{"formula": "largely disordered SrZn on amorphous SiO2", "xc": "ML-r²SCAN", "remark": "a learned potential made the glass", "rigid work of separation [J/m^2]": 2.8}
{"formula": "HfO2/PbSn interface, with 7 interfacial O atoms per nm²", "xc": "ML-r²SCAN", "remark": "a learned potential made the glass", "rigid work of separation [J/m^2]": 2.8}
{"formula": "HfO2/largely disordered MgRu interface", "xc": "ML-r²SCAN", "remark": "a learned potential made the glass", "rigid work of separation [J/m^2]": 3.5}
{"formula": "Al2O3/LaPt interface", "xc": "ML-r²SCAN", "remark": "a learned potential made the glass", "rigid work of separation [J/m^2]": 2.3}
{"formula": "ZrO2/Tc3Ta interface, with 2 interfacial O atoms per nm²", "xc": "ML-r²SCAN", "remark": "a learned potential made the glass", "rigid work of separation [J/m^2]": 3.2}
{"formula": "HfO2/crystalline V3Ta interface", "xc": "ML-r²SCAN", "remark": "a learned potential made the glass", "rigid work of separation [J/m^2]": 3.7}
{"formula": "crystalline Ti3Co on amorphous ZrO2", "xc": "ML-r²SCAN", "remark": "a learned potential made the glass", "rigid work of separation [J/m^2]": 4.7}
{"formula": "HfO2/Co3Ba interface", "xc": "ML-r²SCAN", "remark": "a learned potential made the glass", "rigid work of separation [J/m^2]": 1.9}
{"formula": "HfO2/crystalline Ru3Ti interface, with 4.5 interfacial O atoms per nm²", "xc": "ML-r²SCAN", "remark": "a learned potential made the glass", "rigid work of separation [J/m^2]": 3.2}
{"formula": "largely disordered Sr3Nb on amorphous HfO2 with 7 O/nm² between them", "xc": "ML-r²SCAN", "remark": "a learned potential made the glass", "rigid work of separation [J/m^2]": 3.0}
{"formula": "crystalline TaC on amorphous HfO2", "xc": "ML-r²SCAN", "remark": "a learned potential made the glass", "rigid work of separation [J/m^2]": 2.0}
{"formula": "Al2O3/Mo3V interface", "xc": "ML-r²SCAN", "remark": "a learned potential made the glass", "rigid work of separation [J/m^2]": 2.4}
{"formula": "PdRu on amorphous HfO2", "xc": "ML-r²SCAN", "remark": "a learned potential made the glass", "rigid work of separation [J/m^2]": 1.4}
{"formula": "Hf3Mg on amorphous ZrO2", "xc": "ML-r²SCAN", "remark": "a learned potential made the glass", "rigid work of separation [J/m^2]": 3.4}
{"formula": "SiO2/Bi3Mg interface", "xc": "ML-r²SCAN", "remark": "a learned potential made the glass", "rigid work of separation [J/m^2]": 0.4}
{"formula": "HfO2/crystalline Ta3NbC4 interface", "xc": "ML-r²SCAN", "remark": "a learned potential made the glass", "rigid work of separation [J/m^2]": 1.9}
{"formula": "HfO2/Cr3Ru interface, with 4.5 interfacial O atoms per nm²", "xc": "ML-r²SCAN", "remark": "a learned potential made the glass", "rigid work of separation [J/m^2]": 2.9}
{"formula": "Al2O3/Ti3Mo interface", "xc": "ML-r²SCAN", "remark": "a learned potential made the glass", "rigid work of separation [J/m^2]": 3.7}
{"formula": "HfAu on amorphous ZrO2", "xc": "ML-r²SCAN", "remark": "a learned potential made the glass", "rigid work of separation [J/m^2]": 3.5}
{"formula": "crystalline Mo3NbC4 on amorphous HfO2", "xc": "ML-r²SCAN", "remark": "a learned potential made the glass", "rigid work of separation [J/m^2]": 1.3}
{"formula": "ZrO2/crystalline AuMo interface", "xc": "ML-r²SCAN", "remark": "a learned potential made the glass", "rigid work of separation [J/m^2]": 2.0}
{"formula": "HfSiO4/Zr3W interface", "xc": "ML-r²SCAN", "remark": "a learned potential made the glass", "rigid work of separation [J/m^2]": 2.7}
{"formula": "AgIn on amorphous HfO2 with 7 O/nm² between them", "xc": "ML-r²SCAN", "remark": "a learned potential made the glass", "rigid work of separation [J/m^2]": 3.2}
{"formula": "ZrO2/Cd3Ir interface", "xc": "ML-r²SCAN", "remark": "a learned potential made the glass", "rigid work of separation [J/m^2]": 0.7}